compound; space group; theory; static ε_r
C4H8I2TeO3; C2/c, No. 15; ML-r2SCAN+rVV10 and HSE06; 6.9
Sr2VIrO6; R-3, No. 148; ML-PBEsol+U; 49.2
Y9Lu3Ti2Sn2O24; C2, No. 5; ML-r²SCAN; 20.6
rubidium lanthanum tungstate; I-4, No. 82; ML-r²SCAN; 10.6